Estimated by a model fitted to DFT

Crystal & Method & Ideal work of separation (W$_{sep}$) [J/m^2] \\
\hline
LaGa$_{2}$(0001) on top of VP(10-10) & ML-r2SCAN+rVV10 & 2.26 \\
RbErS$_{2}$(0001) on top of Ba$_{2}$ZnSb$_{2}$(011) & ML-r2SCAN+rVV10 & 0.27 \\